# A fitted model's guesses for real and hypothetical materials

Calculations on melt-quenched amorphous Si-doped ZnO (7 cation % Si) with ML-r2SCAN+rVV10 (remark: a learned potential made the glass) yield a formation energy of -1.68 eV atom⁻¹.